Values estimated by a neural network for materials that may not exist (not simulated directly):

When Ho and Sc on each other's sites in Ho3TmSc2Ge3 (P321) (charge: 0) is calculated with ML-r2SCAN meta-GGA, the total energy change on exchanging the positions of two nearby atoms is 0.28 eV.
When two-layer HfTe₂ is calculated with ML-r2SCAN+rVV10 (remark: this method failed a lab check), the energy per unit area required to separate the layers is 0.310 J m-2.
When the InGaP₂(001)/V₅Si₃ interface is calculated with ML-r2SCAN meta-GGA, the interface energy is 0.89 J m-2.
When two-layer ThNI is calculated with ML-r2SCAN+rVV10 (remark: this method failed a lab check), the energy per unit area required to separate the layers is 0.277 J m-2.
When two-layer Ta₃OI₇ is calculated with ML-r2SCAN+rVV10 (remark: this method failed a lab check), the energy per unit area required to separate the layers is 0.253 J m-2.
We ran ML-r2SCAN meta-GGA on Cr₇Zr₁₃Tb₁₄Si₇ (R3m) and found that its shear modulus is 45.4 GPa.
We ran ML-r2SCAN+rVV10 on amorphous Ta79H10N11 at 2.498 g/cm³ (remark: a learned potential made the glass) and found that its Young's modulus is 210 GPa.
We ran ML-r2SCAN+rVV10 with HSE06 band edges on the LiTaO₃(101̄0)/Bi(0001) interface and found that its ΦBn is 1.58 eV.